{"formula": "InCu2SbSeS3", "sg": "C2/m", "case": "temperature: 300 K", "xc": "ML-r2SCAN", "lattice component of thermal diffusivity [mm²/s]": 1.00}
{"formula": "BaSbSnZn", "sg": "R3m", "xc": "ML-r2SCAN+rVV10", "Im(ε) at 633 nm": 11.9}